Rough figures, taken from calculations and perturbed at random.

Within the approximate HSE06 approximation, the binding energy (positive if they attract) (between neutral defects) for the Cu–Si complex (Cu_Ga–Si_Ga) in ZB gallium arsenide takes the value about 1.9 eV.
What does approximate HSE06 give for the binding energy (positive if they attract) (between neutral defects) of the F–Li complex (F_O–Li_Zn) in B4 zinc oxide (remark: a level of Li_Zn(0) may be missing; Li_Zn probably holds its hole too weakly here)? 3.0 eV.
Within the approximate HSE06 approximation, the binding energy (positive if they attract) (between neutral defects) for the Te–H complex (Te_As–H_i) in zinc blende gallium arsenide takes the value 1.8 eV.
Applied to the F–N complex (F_O–N_O) in anatase titanium dioxide (I41/amd), approximate HSE06 gives the binding energy (positive if they attract) (between neutral defects) as about 2.25 eV.
For the binding energy (positive if they attract) (between neutral defects) of Fe on Ti's site next to a vacancy of O in tetragonal SrTiO3 (I4/mcm) (remark: sensitive to the host's soft mode; the perfect host can distort, which the reference lacks), approximate HSE06 yields 3.14 eV.
